Estimated by a model fitted to DFT

According to surrogate r2SCAN+rVV10, Ta5Si3(110)/VNi3(101) has a separation work of 5.33 J/m².

At the surrogate r2SCAN+rVV10 level, LiZnN(100)/Gd2Ti2O7(100) shows a separation work of 1.69 J/m².

According to surrogate r2SCAN+rVV10, Rh(111)/ZnCl2(110) (remark: this method failed a lab check: work of separation) has a separation work of 0.86 J/m².

According to surrogate r2SCAN+rVV10, LaRh2(110)/TmIn3(110) has a separation work of 3.15 J/m².

According to surrogate r2SCAN+rVV10, Pm-3m LaCd(100) on I-42m Ag2ZnSnS4(110) (remark: this method failed a lab check: work of separation) has a separation work of 3.15 J/m².

According to surrogate r2SCAN+rVV10, Ir3Ge7(100)/AgCl(100) (remark: this method failed a lab check: work of separation) has a separation work of 1.01 J/m².

According to surrogate r2SCAN+rVV10, I41md TaAs(103) on Fm-3m Ca(111) has a separation work of 2.12 J/m².

According to surrogate r2SCAN+rVV10, FePt(001)/Ti3InN(100) has a separation work of 4.73 J/m².

At the surrogate r2SCAN+rVV10 level, CuAu(110)/Ti5Si4(001) shows a separation work of 3.24 J/m².

According to surrogate r2SCAN+rVV10, Y3Ge5(001)/LaRh(010) has a separation work of 1.98 J/m².

At the surrogate r2SCAN+rVV10 level, Cmcm LaRh(010) on Pnma CaZrO3(010) (remark: this method failed a lab check: work of separation) shows a separation work of 2.19 J/m².

At the surrogate r2SCAN+rVV10 level, Pbcn Mo2C(010) on F-43m AlP(110) (remark: this method failed a lab check: work of separation) shows a separation work of 2.82 J/m².

According to surrogate r2SCAN+rVV10, TiRu(111)/LaPt2(111) has a separation work of 3.37 J/m².

At the surrogate r2SCAN+rVV10 level, FeNi3(111)/YZn(111) shows a separation work of 3.35 J/m².

According to surrogate r2SCAN+rVV10, HfMo2(111)/Rh2P(100) has a separation work of 5.78 J/m².

At the surrogate r2SCAN+rVV10 level, PrMg(100)/Pd(100) shows a separation work of 4.25 J/m².